Surrogate-model predictions

Pm-3m ScRh3(100) on Pnma IrGe(011) by surrogate r2SCAN+rVV10 => work of separation 3.55 J/m²
Nb₂GaC(0001)/CdF₂(110) by surrogate r2SCAN+rVV10 (remark: this method failed a lab check: work of separation) => work of separation 2.76 J/m²
Na(110) on HfO2(110) (polar orthorhombic hafnia structure) by surrogate r2SCAN+rVV10 (remark: this method failed a lab check: a work of adhesion's change between two substrates) => work of separation 0.86 J/m²
Nb₃Te(111)/WB(001) by surrogate r2SCAN+rVV10 => work of separation 3.75 J/m²
Ba₂ZnSb₂(010)/BaGeF₆(101̄0) by surrogate r2SCAN+rVV10 => work of separation 0.43 J/m²
TaGe₂(0001)/RuP₂(010) by surrogate r2SCAN+rVV10 (remark: this method failed a lab check: work of separation) => work of separation 2.53 J/m²
ScPt₃(110)/InS(101) by surrogate r2SCAN+rVV10 (remark: this method failed a lab check: work of separation) => work of separation 2.04 J/m²
LaCu₂(0001)/VB(010) by surrogate r2SCAN+rVV10 => work of separation 3.95 J/m²
V-terminated A15-type V₃Si(001) covered by Li(110) by surrogate r2SCAN+rVV10 (remark: this method has passed no lab check, and failed one on pairs that react) => work of separation 1.97 J/m²
InTe(100)/PdS(101) by surrogate r2SCAN+rVV10 (remark: this method failed a lab check: work of separation) => work of separation 1.03 J/m²
ScGe(001)/PrN(100) by surrogate r2SCAN+rVV10 (remark: this method failed a lab check: work of separation) => work of separation 1.21 J/m²
Au(111)/YCuS₂(001) by surrogate r2SCAN+rVV10 (remark: this method failed a lab check: work of separation) => work of separation 0.74 J/m²
monoclinic BiVO₄(010)/CoO(100) by surrogate r2SCAN+rVV10 => work of separation 0.91 J/m²
BaZnOS(010)/SrMg₂Sb₂(0001) by surrogate r2SCAN+rVV10 => work of separation 0.55 J/m²
Ce(111) on Ti2N(101) (anti-rutile structure) by surrogate r2SCAN+rVV10 (remark: this method has passed no lab check, and failed one on pairs that react) => work of separation 2.86 J/m²
Ag(100)/MgSiAs₂(001) by surrogate r2SCAN+rVV10 (remark: this method failed a lab check: work of separation) => work of separation 1.42 J/m²